Approximate values from a learned model for real and hypothetical materials (not calculations):

ML-r²SCAN+rVV10 with HSE06 band edges gives Pt(111)/CaF2(110) a Schottky barrier height for electrons of 5.62 eV.
ML-r²SCAN+rVV10 with HSE06 band edges gives Sn(100)/Hf-terminated SrHfO3(101) a Schottky barrier height for electrons of 2.40 eV.
ML-r²SCAN+rVV10 with HSE06 band edges gives Au(111)/CaTiO3(100) a Schottky barrier height for electrons of 0.73 eV.
ML-r²SCAN+rVV10 with HSE06 band edges gives AgMg(110)/SrO-terminated SrTiO3(001) a Schottky barrier height for electrons of 0.40 eV.
ML-r²SCAN+rVV10 with HSE06 band edges gives Rh(001)/SrHfO3(001) a Schottky barrier height for electrons of 2.43 eV.
ML-r²SCAN+rVV10 with HSE06 band edges predicts that Pb(111)/corundum-type In2O3(01−12) has a Schottky barrier height for electrons of -0.23 eV.
ML-r²SCAN+rVV10 with HSE06 band edges predicts that Mo(110)/TiO2-terminated BaTiO3(001) has a Schottky barrier height for electrons of -0.02 eV.
ML-r²SCAN+rVV10 with HSE06 band edges gives Rh(001)/LiF(001) a Schottky barrier height for electrons of 6.41 eV.
ML-r²SCAN+rVV10 with HSE06 band edges gives NiAl(110) on NaF(001) (rock salt structure) a Schottky barrier height for electrons of 3.32 eV.
ML-r²SCAN+rVV10 with HSE06 band edges predicts that Cd(0001)/MgO(001) has a Schottky barrier height for electrons of 3.58 eV.
ML-r²SCAN+rVV10 with HSE06 band edges gives Au(111) on NaF(110) (rock salt structure) a Schottky barrier height for electrons of 4.63 eV.
ML-r²SCAN+rVV10 with HSE06 band edges gives NiAl(110)/BaWO4(001) a Schottky barrier height for electrons of 1.81 eV.
ML-r²SCAN+rVV10 with HSE06 band edges gives Al(111)/MgWO4(010) a Schottky barrier height for electrons of 0.39 eV.
ML-r²SCAN+rVV10 with HSE06 band edges gives Cr(110)/CaF2(110) a Schottky barrier height for electrons of 3.27 eV.
ML-r²SCAN+rVV10 with HSE06 band edges predicts that RuAl(110)/Al2SiO5(101) has a Schottky barrier height for electrons of 2.85 eV.
ML-r²SCAN+rVV10 with HSE06 band edges gives V(110)/AlF3(01−12) a Schottky barrier height for electrons of 3.09 eV.
ML-r²SCAN+rVV10 with HSE06 band edges predicts that AgMg(110) on LiYF4(112) (scheelite structure) has a Schottky barrier height for electrons of 3.00 eV.
ML-r²SCAN+rVV10 with HSE06 band edges predicts that W(110)/BaO(001) has a Schottky barrier height for electrons of 0.45 eV.
ML-r²SCAN+rVV10 with HSE06 band edges gives Cu3Au(111) on HfSiO4(100) (zircon structure) a Schottky barrier height for electrons of 2.75 eV.
ML-r²SCAN+rVV10 with HSE06 band edges predicts that La(001)/CeO2(110) has a Schottky barrier height for electrons of 0.59 eV.
ML-r²SCAN+rVV10 with HSE06 band edges predicts that Rh(001)/Ta2O5(100) has a Schottky barrier height for electrons of 1.36 eV.
ML-r²SCAN+rVV10 with HSE06 band edges gives Pd(001)/CaZrO3(001) a Schottky barrier height for electrons of 2.51 eV.
ML-r²SCAN+rVV10 with HSE06 band edges predicts that W(110)/ScPO4(100) has a Schottky barrier height for electrons of 2.06 eV.
ML-r²SCAN+rVV10 with HSE06 band edges gives Pd(111) on Li3PO4(110) (lithiophosphate structure) a Schottky barrier height for electrons of 5.18 eV.